Approximate values from a learned model for materials that may not exist (not calculations)

## MgSi2O5 (space group P-1), Mg vacancy hopping, ion charge: 2, path: the easiest
ML-r2SCAN on a learned potential's paths results
migration barrier: 2.42 eV

## β-AlInxGa1−xO3 (x = 0.5)/β-(AlxGa1−x)2O3 (x = 0.375) heterojunction, coherently strained to (010)-oriented β-Ga2O3
an ML model of a dielectric-dependent hybrid with spin–orbit coupling results
remark: this method failed a lab check
hole barrier from the first layer into the second: -0.07 eV

## stack with a mixed oxide of cerium (50%) and niobium (50%) between amorphous SiO2 and amorphous HfO2
ML-DFT-r2SCAN results
remark: a learned potential made the glass; this method failed a lab check; the HfO2 is largely crystalline
threshold shift: -0.437 V

## glassy Se57Te31Ga12
ML-r2SCAN+rVV10 results
remark: a learned potential made the glass
Young's modulus: 18.9 GPa

## Ca4La6FeRhS16 (space group P-6m2)
ML-DFT-r2SCAN results
formation energy: -2.09 eV per atom

## Se0.58Si0.19As0.12Sb0.11 glass
ML-r2SCAN with HSE06's shift results
remark: a learned potential made the glass; this method failed a lab check
estimated Tauc gap: 1.82 eV

## tetragonal InBi(001)/cubic BAs(100), fit 4
ML-r2SCAN+rVV10 results
remark: this method failed a lab check
work of separation: 0.95 J/m²

## BaMg(TeO3)2 (space group R32)
ML-DFT-r2SCAN results
hole mass: 2.85 m_e

## monolayer PtS2 on Ir(100)
ML-r2SCAN+rVV10 results
unrelaxed work of separation: 2.19 J/m²

## Fm-3m NbN(100) on P-3m1 Ho2O2Se(01-11)
ML-r2SCAN+rVV10 with HSE06 band edges results
remark: this method failed a lab check; 4f levels left out
electron barrier: 0.89 eV

## Ag (space group R-3m), dilute-limit Al incorporation
ML-r2SCAN+rVV10 results
heat of solution from its element: -0.13 eV

## Y6FeSn2 (space group P-62m), (10-11) surface
ML-DFT-r2SCAN results
surface energy: 1.11 J/m²

## ordered Mg0.5Zn0.25Cd0.25Te (space group Pna21)
ML-vdW-DF-cx results
formation energy: -0.60 eV per atom

## Fr2CsGdBr6 (space group Fm-3m)
ML-DFT-HSE06 results
estimated band gap: 5.36 eV

## MgS0.75Se0.125Te0.125/Si1−xGex (x = 0.96875) heterojunction, coherently strained to (001)-oriented In0.125Al0.875As
ML-HSE06 with spin–orbit coupling results
remark: this method failed a lab check
electron barrier from the first layer into the second: -0.50 eV

## InAsO4 (space group C2/m)
ML-r2SCAN+rVV10 results
hole mass: 3.7 m_e